Estimates, from a fitted model

# ML-estimated room-temperature thermal conductivity [W/mK]; ML-estimated heat of formation [eV/atom]; ML-estimated rigidity modulus [gigapascals]; ML-estimated characteristic Debye temperature [K]
Ag3GeP7 = 1.56 -0.09 36.7 321
Au2Mg9S2Se12 = 0.83 -1.00 20.9 238
Ag2Al2SeS3 = 0.63 -0.87 19.9 251
Hg0.29Mg0.71Se = 1.35 -1.09 15.8 203
Lu3Rh5O12 = 6.6 -2.10 75 409
Ca3Ga2As4 = 2.01 -0.94 31.9 293
Zr0.27Ti0.73CoSb = 13.9 -0.70 78 402
CsAg5S3 = 0.228 -0.39 13.1 164
GdRuSe2N = 3.37 -1.00 40.0 248
K11Sb10 = 0.97 -0.44 7.9 163
Ho0.6Tm0.4AgGe = 1.67 -0.68 54 301
Mg2V3 = 18.8 0.09 44.1 406
RbBa4Br3F6 = 1.18 -3.56 19.4 228
Ce3N4 = 4.56 -1.65 65 374
Ba4ErB3O10 = 1.57 -3.22 34.8 336
Al2Fe = 9.2 -0.30 89 596
Sr1.97Ni0.03V2O7 = 2.04 -2.91 29.7 371
KAsTe2 = 0.94 -0.50 10.9 162
CsFe2H3W2O10 = 1.50 -1.79 22.4 281
CeNi2Sn = 10.7 -0.54 34.8 239
Si3PdP4 = 9.0 -0.36 54 485
Rb0.15Cs0.85O1.87 = 0.78 -1.00 6.1 139
MnV4S9 = 3.02 -0.98 29.3 327
K3LuTi3O9 (Pmn21) = 1.92 -3.10 46.2 413